Estimates for ideal, clean interfaces

orthorhombic ScAlN2(010) [wurtzite (10-10)] covered by rhombohedral RbLuSe2(10-11) was studied in ML-r2SCAN+rVV10, where its work of separation equals 0.7 J/m². orthorhombic PdGe(011) covered by hexagonal WC(10-10) was studied in ML-r2SCAN+rVV10, where its work of separation equals 2.2 J/m². cubic BaSe(100) covered by bcc Cr(100) was studied in ML-r2SCAN+rVV10 (remark: this method failed a lab check: work of separation), where its work of separation equals 0.8 J/m². I4/mcm Hf2Si(001) on Fm-3m LaSe(100) was studied in ML-r2SCAN+rVV10, where its work of separation equals 1.7 J/m². P4/mmm FePd(001) on Pnma PtSi(101) was studied in ML-r2SCAN+rVV10, where its work of separation equals 3.6 J/m². Within ML-r2SCAN+rVV10, Ce(001) on Sc-ended ScB2(11−21) (aluminium diboride structure) (remark: this method has passed no lab check, and failed one on pairs that react) is found to have a work of separation of 2.2 J/m². a Ni(111) coating on thortveitite-type Y2Si2O7(111) was studied in ML-r2SCAN+rVV10 (remark: this method failed a lab check: a work of adhesion's change between two substrates), where its work of separation equals 1 J/m². rhombohedral RbErS2(10-14) covered by rhombohedral BaNiF6(11-20) was studied in ML-r2SCAN+rVV10, where its work of separation equals 0.8 J/m². MAX-phase V2GaC(0001) covered by AlB2-type ThNi2(0001) was studied in ML-r2SCAN+rVV10, where its work of separation equals 5.2 J/m². AgMg(110) on Al2O3(11−20) (corundum structure) was studied in ML-r2SCAN+rVV10 (remark: this method failed a lab check: a work of adhesion's change between two substrates), where its work of separation equals 1.1 J/m². cubic MgPd(110) covered by hexagonal Cd(0001) was studied in ML-r2SCAN+rVV10, where its work of separation equals 1.7 J/m². Within ML-r2SCAN+rVV10, I41/amd Mo2N(101) on Fm-3m Al(100) is found to have a work of separation of 3.9 J/m². cubic SrF2(110) covered by cubic Rb2O(110) was studied in ML-r2SCAN+rVV10, where its work of separation equals 0.7 J/m². hexagonal Tb(10-10) covered by cubic TmMg(100) was studied in ML-r2SCAN+rVV10, where its work of separation equals 2.3 J/m². I4/mcm Zr2Ni(110) on Pm-3m AuZn(111) was studied in ML-r2SCAN+rVV10, where its work of separation equals 3.5 J/m². tetragonal FePt(100) covered by cubic V3Sb(100) was studied in ML-r2SCAN+rVV10, where its work of separation equals 4.5 J/m².